LaRh₅ [Imma, No. 74] by ML-r²SCAN -> plasma frequency 4.47 eV
Ca₅Zn₄Ge [P4/mmm, No. 123], neutral missing Ca atom (v_Ca), Ca-rich by ML-r²SCAN -> defect formation energy 1.63 eV
Na₂BeGe₂S₆ [Cc, No. 9] by ML-r²SCAN -> electronic permittivity 4.42
La2NiAg2 [I4/mmm] by ML-r²SCAN -> plasma frequency 3.97 eV
CaCuSbCl [R3̄, No. 148] by ML-HSE06 -> estimated band gap 0.10 eV
Na₃Ag₃As₂ [R3̄m, No. 166], missing As atom (v_As) by ML-r2SCAN+rVV10 with HSE06 band edges (remark: further charges may be stable) -> transition level above valence band (+1/0) 0.95 eV
junction between Ba₀.₅Ca₀.₅Hf₀.₂₅Sn₀.₇₅O₃ and SrHfₓTi₁₋ₓO₃ (x = 0.75), (001) orientation, at the in-plane lattice constant of PbHfO₃ by an ML model of a dielectric-dependent hybrid with spin–orbit coupling (remark: this method failed a lab check) -> electron barrier from the first layer into the second 0.31 eV
junction between GaAs₁₋ₓSbₓ (x = 0.4375) and In₀.₄₃₇₅Ga₀.₅₆₂₅As₀.₂₅Sb₀.₇₅, (110) orientation, at the in-plane lattice constant of In₀.₂₅Ga₀.₇₅As by ML-HSE06 with spin–orbit coupling (remark: this method failed a lab check) -> electron barrier from the first layer into the second -0.21 eV
Ag2W2O7 [P-1], W vacancy by ML-r2SCAN with HSE06 band edges (remark: further charges may be stable) -> transition level above valence band (0/-1) 0.64 eV
a-BCN:H (17 at.% B, 47 at.% C, 22 at.% N and 14 at.% H, density 2.564 g/cm³) by ML-r2SCAN+rVV10 (remark: a learned potential made the glass) -> formation energy -0.05 eV/atom
Sb(0001)/cubic GeTe(111) interface by ML-r2SCAN+rVV10 (remark: this method failed a lab check) -> work of separation 0.43 J/m²
bismuth(III) phosphate [I4₁/a, No. 88], (001)-oriented surface, from the bulk band edges by ML-HSE06 -> ionization energy 8.27 eV
amorphous Co82Zr10Ti8 oxide by ML-r2SCAN+rVV10 (remark: a learned potential made the glass) -> formation energy -2.03 eV/atom
junction between K₀.₅Na₀.₅Nb₀.₅Sb₀.₅O₃ and BaₓPb₁₋ₓHfO₃ (x = 0.5), (001) orientation, at the in-plane lattice constant of K₀.₅Na₀.₅Nb₀.₅Sb₀.₅O₃ by an ML model of a dielectric-dependent hybrid with spin–orbit coupling (remark: this method failed a lab check) -> electron barrier from the first layer into the second 0.08 eV
two-layer VSiSe₃ by ML-r2SCAN+rVV10 (remark: this method failed a lab check) -> work of separation 0.281 J/m²
junction between In₀.₀₆₂₅Al₀.₀₆₂₅Ga₀.₈₇₅Sb and In₀.₆₂₅Ga₀.₃₇₅As₀.₅Sb₀.₅, (001) orientation, at the in-plane lattice constant of InP by ML-HSE06 with spin–orbit coupling (remark: this method failed a lab check) -> electron barrier from the first layer into the second -0.61 eV